Estimated by a model fitted to DFT

Si$_{2}$N$_{2}$O (space group Cmc2$_{1}$), defect pair of a Mn interstitial defect and a Mn interstitial defect (Mn$_{\mathrm{i}}$–Mn$_{\mathrm{i}}$) by ML-estimated HSE06 -> binding energy (positive if they attract) (Mn_i(0) + Mn_i(0) → Mn_i–Mn_i(0)) 1.02 eV
bixbyite In$_{2}$O$_{3}$, defect pair of an O-site vacancy and C at the In position (V$_{\mathrm{O}}$–C$_{\mathrm{In}}$) by ML-predicted HSE06 -> binding energy (positive if they attract) (between neutral defects) 1.24 eV
ZnO, defect pair of a F interstitial defect and Na at the Zn position (F$_{\mathrm{i}}$–Na$_{\mathrm{Zn}}$) by estimated HSE06 -> binding energy (positive if they attract) (Fermi level at the conduction band's bottom) 0.05 eV
baddeleyite (ZrO$_{2}$), defect pair of Sr at the Zr position and Cd at the Zr position (Sr$_{\mathrm{Zr}}$–Cd$_{\mathrm{Zr}}$) by ML-estimated HSE06 -> binding energy (positive if they attract) (Cd_Zr(-2) + Sr_Zr(0) → Cd_Zr–Sr_Zr(-2)) 1.14 eV
sapphire (Al$_{2}$O$_{3}$), defect pair of Mg at the Al position and Fe at the Al position (Mg$_{\mathrm{Al}}$–Fe$_{\mathrm{Al}}$) by estimated HSE06 -> binding energy (positive if they attract) (Fe_Al(+1) + Mg_Al(-1) → Fe_Al–Mg_Al(0)) 0.68 eV
AlN, defect pair of Y at the Al position and Mn at the Al position (Y$_{\mathrm{Al}}$–Mn$_{\mathrm{Al}}$) by surrogate HSE06 -> binding energy (positive if they attract) (Mn_Al(0) + Y_Al(0) → Mn_Al–Y_Al(0)) 0.21 eV
InGaZnO4 (space group P2/m), B on Zn's site next to Li on Zn's site, an ordered alloy by ML-estimated HSE06 -> binding energy (positive if they attract) (B_Zn(+1) + Li_Zn(-1) → B_Zn–Li_Zn(0)) 0.53 eV
tungstenite (WS$_{2}$) (space group P6$_{3}$/mmc), defect pair of a Li interstitial defect and a Co interstitial defect (Li$_{\mathrm{i}}$–Co$_{\mathrm{i}}$) by ML-HSE06 -> binding energy (positive if they attract) (Co_i(0) + Li_i(+1) → Co_i–Li_i(+1)) -0.01 eV
wurtzite GaN (space group P63mc), W on Ga's site next to interstitial Co by ML-estimated HSE06 -> binding energy (positive if they attract) (W_Ga(+2) + Co_i(+2) → W_Ga–Co_i(+4)) -1.47 eV
GaP, defect pair of O at the P position and Mg at the Ga position (O$_{\mathrm{P}}$–Mg$_{\mathrm{Ga}}$) by ML-HSE06 -> binding energy (positive if they attract) (Mg_Ga(-1) + O_P(0) → Mg_Ga–O_P(-1)) 0.93 eV
polar orthorhombic HfO$_{2}$ (space group Pca2$_{1}$), defect pair of Ti at the Hf position and Lu at the Hf position (Ti$_{\mathrm{Hf}}$–Lu$_{\mathrm{Hf}}$) by estimated HSE06 -> binding energy (positive if they attract) (Lu_Hf(-1) + Ti_Hf(-1) → Lu_Hf–Ti_Hf(-2)) -0.11 eV
zinc-blende CdTe (space group F-43m), F on Te's site next to Na on Cd's site by ML-predicted HSE06 -> binding energy (positive if they attract) (Fermi level at the conduction band's bottom) 0.94 eV